Approximate values from a learned model for materials that may not exist (not simulated directly).

ML-r2SCAN predicts that the BaLaGe$_{2}$(100) surface (Pmmn, orthorhombic) has a work function of 2.7 eV.
ML-r2SCAN predicts that the CaHgSn(10-10) surface (P6$_{3}$/mmc, hexagonal) has a work function of 3.2 eV.
ML-r2SCAN predicts that the V$_{6}$RhGe(210) surface (Pm-3, cubic) has a work function of 4.3 eV.
ML-r2SCAN+rVV10 predicts that the AcGaSe(10-11) surface (R-3m, rhombohedral) has a work function of 3.5 eV.
ML-r2SCAN predicts that the Hf$_{3}$Mn$_{8}$Ga(11-21) surface (P3m1, trigonal) has a work function of 4.0 eV.
ML-r2SCAN predicts that the ZrIn$_{2}$Sb(213) surface (I4/mmm, tetragonal) has a work function of 4.1 eV.
ML-r2SCAN predicts that the (10-14) surface of Ni3Ga3Al (R3m) has a work function of 4.5 eV.
ML-r2SCAN predicts that the (110) surface of ScCoRhGe (F-43m) has a work function of 3.9 eV.